Rough figures, taken from calculations and perturbed at random

[approximate HSE] ferroelectric orthorhombic HfO2, Y–Y defect pair (YHf–YHf) (remark: the host may rearrange around Y_Hf–Y_Hf(+1)): transition level above valence band (+1/0) = 0.93 eV